## C₅H₈N₄O₂ (space group #29), (010) slab
ML-r2SCAN+rVV10 results
surface energy per unit area: 0.14 J/m^2

## SiAlYOxNy glass (Si:Al:Y = 46:37:17, O:N = 60:40)
ML-DFT-r2SCAN results
remark: a learned potential made the glass
predicted electronic band gap taking tail states into account: 3.39 eV

## Cd (101̄0)/1L-HfSe₂ contact
ML-r2SCAN+rVV10 with HSE06 band edges results
remark: this method failed a lab check
electron Schottky barrier: 0.20 eV

## Na₂ScHfO₃N (space group #11), (001) slab
ML-r2SCAN+rVV10 results
ionization potential (IP): 2.01 eV

## Sr₃PbSeS₃ (space group #6)
ML-r2SCANh results
predicted bandgap energy: 2.44 eV

## Au(Pb) alloy at 550 K
ML-DFT-r2SCAN results
Gibbs free energy of grain boundary segregation: -0.48 eV

## cubic RbCl (100) with a cubic Cu₃TaSe₄ (110) overlayer
ML-r2SCAN+rVV10 with HSE06 band edges results
valence band lineup (film measured from the substrate): 2.79 eV

## NaCrP₂Se₆ (space group #63)
ML-DFT-HSE06 results
electronic dielectric constant: 6.39

## holmium selenide Ho₄Se₃ (space group #166), (011̄5) slab
ML-DFT-r2SCAN results
surface energy per unit area: 0.77 J/m^2

## CaSnO₃/SrSn₀.₇₅Hf₀.₂₅O₃, pseudomorphic on BaTiO₃(001)
an ML model of a dielectric-dependent hybrid+SOC results
remark: this method failed a lab check
valence band lineup (first layer measured from the second layer): -0.08 eV

## SiC (100) [F4̄3m] with a hexagonal Ti (101̄1) overlayer
ML-r2SCAN+rVV10 with HSE06 band edges results
remark: this method failed a lab check
electron Schottky barrier: 0.23 eV

## orthorhombic Co₂Si (101)/cubic TiPtSn (110)
ML-r2SCAN+rVV10 results
remark: this method failed a lab check
work of separation: 3.73 J/m^2

## Sc₂Al₂AgAs₃Se₈ (space group #119), silver on the aluminum site (AgAl)
ML-DFT-HSE06 results
remark: further charges may be stable
(0/−) CTL above the VBM: 0.07 eV

## La₀.₈₉B₀.₁₁O₁.₅ glass
ML-r2SCAN+rVV10 results
remark: a learned potential made the glass
E_form: -3.59 eV per atom

## yttrium technetium silicide Y₂Tc₃Si (space group #194), (101̄3) slab
ML-r2SCAN+rVV10 results
E_vac − E_F: 3.36 eV

## Ba₄PdGa₃ intermetallic (space group #25), (112) slab
an ML model of the study of adsorption in HSE06 (starting from r2SCAN's structures) results
ΔE_ads(COOH) at the HSE06 level: -1.82 eV

## yttrium scandium indium sulfide Y₂ScInS₆ (space group #146)
ML-DFT-r2SCAN results
hole mass: 1.29 m_e

## Ba₀.₄₉Zr₀.₄Hf₀.₁₁O₁.₅₁ glass
ML-r2SCAN+rVV10 results
remark: a learned potential made the glass
volumetric mass density: 5.65 g/cm3

## BaSrZr2MoS9 (space group P-1)
ML-DFT-r2SCAN results
average electron effective mass: 1.89 m_e

## Al₀.₄₈Si₀.₄₅Sr₀.₀₇O₁.₆₉ glass
ML-DFT-HSE06 results
remark: a learned potential made the glass
predicted electronic band gap taking tail states into account: 5.56 eV

## Ni(001) on AlF3(11−20) (rhombohedral trifluoride structure)
ML-r2SCAN+rVV10 results
remark: this method failed a lab check
work of separation: 0.42 J/m^2

## AuOF (space group #61)
ML-r2SCAN and r2SCAN+rVV10 results
electronic dielectric constant: 4.47

## In₀.₇₂Zn₀.₁₇Ga₀.₁₁O₁.₄₂ glass
ML-DFT-r2SCAN results
remark: a learned potential made the glass
static dielectric constant: 15.3

## BaTeF₆ (space group #19), (010) slab, from the bulk band edges
ML-DFT-HSE06 results
ionization potential (IP): 8.61 eV

## Ti2AlN on GaN(0001)
ML-DFT-r2SCAN results
interfacial energy per unit area (γ_int): -2.02 J/m^2

## non-crystalline B₁₀Fe₈₆Ge₄
ML-DFT-r2SCAN results
remark: a learned potential made the glass
E_form: 0.07 eV per atom

## YOF (yttrium oxyfluoride) (space group #59), (001) slab
ML-DFT-r2SCAN results
ionization potential (IP): 7.07 eV

## Na2ZnCoF6 (space group P4/mmm)
ML-r2SCAN+U results
hole mass: 10.6 m_e

## MnAuZn₂ intermetallic (space group #225), (331) slab
an ML model of the study of adsorption in HSE06 (starting from r2SCAN's structures) results
ΔE_ads(H₂O) at the HSE06 level: -0.42 eV

## interface between Mg (0001) and Y₂SiO₅ (001)
ML-r2SCAN+rVV10 results
remark: this method failed a lab check
work of separation: 0.85 J/m^2

## CuAsTeSe (space group #12)
ML-r2SCAN+rVV10 results
predicted bandgap energy: 0.00 eV

## cubic InSb (110) with a hexagonal Pt₂B (0001) overlayer
ML-r2SCAN+rVV10 with HSE06 band edges results
remark: this method failed a lab check
electron Schottky barrier: -0.25 eV